SnGeTe2 (space group Pm), (010) slab
functional: ML-r2SCAN+rVV10
estimated surface band gap: 0.12 eV

Cu2ZnGeSeS3 (space group Cm), (010) slab
functional: ML-r2SCAN meta-GGA
estimated surface band gap: 0.66 eV

LaHf2F11 (space group Ibam), (100) surface
functional: ML-r2SCAN meta-GGA
estimated surface band gap: 6.62 eV

CoAl4Ga2O10 (space group P21/c), (001) slab
functional: ML-r2SCAN+U
estimated surface band gap: 2.88 eV

LiLaO2 (space group C2/c), (110) slab
functional: ML-r2SCAN meta-GGA
estimated surface band gap: 3.43 eV

RaSr9ScF29 (space group Cm), (11-1) slab
functional: ML-r2SCAN meta-GGA
estimated surface band gap: 1.54 eV

TbBiV2O8 (space group I-4m2), (100) surface
functional: ML-r2SCAN meta-GGA
remark: 4f levels left out
estimated surface band gap: 2.90 eV

In6MoO12 (space group P212121), (013) slab
functional: ML-r2SCAN meta-GGA
estimated surface band gap: 1.81 eV

Ca2Bi2S2Se3 (space group C2/m), (010) surface
functional: ML-r2SCAN+rVV10
estimated surface band gap: 1.36 eV

YInO3 (space group P63/mmc), (10-11) slab
functional: ML-r2SCAN meta-GGA
estimated surface band gap: 2.24 eV

NiNb2O6 (space group P42/n), (100) surface
functional: ML-r2SCAN+U
estimated surface band gap: 2.56 eV

Mg2TeS (space group P-4m2), (110) slab
functional: ML-r2SCAN meta-GGA
estimated surface band gap: 2.62 eV

AsSbO4 (space group Pnma), (011) slab
functional: ML-r2SCAN+rVV10
estimated surface band gap: 3.69 eV

CsSiAsTe (space group C2/c), (112) surface
functional: ML-r2SCAN meta-GGA
estimated surface band gap: 1.55 eV

Mg2Ge2As3P (space group C2), (100) surface
functional: ML-r2SCAN+rVV10
estimated surface band gap: 0.70 eV

ZrSnO4 (space group I41md), (110) slab
functional: ML-r2SCAN meta-GGA
estimated surface band gap: 2.40 eV

RaCu2O3 (space group Cmmm), (001) slab
functional: ML-r2SCAN meta-GGA
estimated surface band gap: 0.77 eV

CdSe (space group P63mc), (11-20) slab
functional: ML-r2SCAN meta-GGA
estimated surface band gap: 1.06 eV

Mg3Ta6O11 (space group P-3m1), (0001) slab
functional: ML-r2SCAN meta-GGA
estimated surface band gap: 0.04 eV

KTl2NbO4 (space group Pmn21), (120) surface
functional: ML-r2SCAN meta-GGA
estimated surface band gap: 2.41 eV

AlFeSe3 (space group Pnma), (101) slab
functional: ML-r2SCAN+rVV10
estimated surface band gap: 0.42 eV

Ca4O3S (space group I-42m), (110) slab
functional: ML-r2SCAN meta-GGA
estimated surface band gap: 2.80 eV

MgCu2P4 (space group Fddd), (112) slab
functional: ML-r2SCAN+rVV10
estimated surface band gap: 0.05 eV

SrTe2O5 (space group Pbcn), (110) slab
functional: ML-r2SCAN meta-GGA
estimated surface band gap: 3.25 eV